N6ScZr5 (C2/m) by ML-r2SCAN meta-GGA → resistivity at 300 K 16.3 μΩ cm
As3La3MnO2Rh (F-43m) by ML-r2SCAN meta-GGA → resistivity at 300 K 131 μΩ cm
Mg2Sn (I4/mmm) by ML-r2SCAN meta-GGA → resistivity at 300 K 30.3 μΩ cm
N5RhSc6 (C2/m) by ML-r2SCAN meta-GGA → resistivity at 300 K 35.2 μΩ cm
Bi4Pd4Ta5 (I4/m) by ML-r2SCAN meta-GGA → resistivity at 300 K 94 μΩ cm
La3O2 (P-3m1) by ML-r2SCAN meta-GGA → resistivity at 300 K 87 μΩ cm
C3LiTe2Y (P2_1/m) by ML-r2SCAN meta-GGA → resistivity at 300 K 28.3 μΩ cm
As4Mn3NiPt4 (I4/mmm) by ML-GGA-PBEsol → resistivity at 300 K 46.2 μΩ cm
Ta3Mo (Pmma) by ML-GGA-PBEsol → resistivity at 300 K 12.7 μΩ cm
Cu2Pd3Ti (P-3m1) by ML-r2SCAN meta-GGA → resistivity at 300 K 22.3 μΩ cm
Lu2Rh3Os (R-3m) by ML-r2SCAN meta-GGA → resistivity at 300 K 30.6 μΩ cm
FeIrP6 (C2/m) by ML-r2SCAN meta-GGA → resistivity at 300 K 94 μΩ cm